Q: What does ML-r2SCAN give for NbSn/amorphous zirconia, with 7 interfacial O atoms per nm² (remark: a learned potential made the glass; this method failed a lab check)?
A: The effective work function is 4.39 eV.

Q: What does ML-r2SCAN+rVV10 give for the (11-20) surface of Rb3CuS2 (R-3c)?
A: The ionization energy is 2.41 eV.

Q: What does ML-r2SCAN with HSE06 band edges give for tungsten diboride on a zinc oxide (0001) substrate (remark: this method failed a lab check)?
A: The electron barrier is -0.44 eV.

Task: estimate the ML-r2SCAN+rVV10 result for non-crystalline Y39.36Mg0.8O59.84 (remark: a learned potential made the glass).
Answer: formation energy -3.75 eV/atom

Q: What does ML-r2SCAN+rVV10 with HSE06 band edges give for the gallium(010)–B-type pentoxide-structured niobium pentoxide (110) interface?
A: The electron barrier is 0.74 eV.

Task: estimate the ML-HSE06 with spin–orbit coupling result for In0.9375Al0.0625As0.9375Sb0.0625/Hg0.5Cd0.5Te on CdTe(110) (remark: this method failed a lab check).
Answer: electron barrier from the first layer into the second 0.74 eV

Task: estimate the ML-r2SCAN result for AlNV (Pmmn).
Answer: plasma frequency 3.76 eV

Task: estimate the ML-r2SCAN+D4 result for the (011) face of CoIn8RhSe10 (P21/c).
Answer: surface energy 0.48 J/m2